Machine-learning estimates for known or invented materials (not simulated directly):

crystal; symmetry; theory; maximum plasma frequency [eV]
SrAlCuPAu; P6̄m2; ML-DFT (r2SCAN); 4.9
La₂SbC; R3̄m; ML-DFT (r2SCAN); 4.0
IrPtSn2; Pmn21; ML-DFT (r2SCAN); 5.8
La₆Sc₂Zn₅Cu₉As₁₂Pt₃; P4̄m2; ML-DFT (r2SCAN); 3.1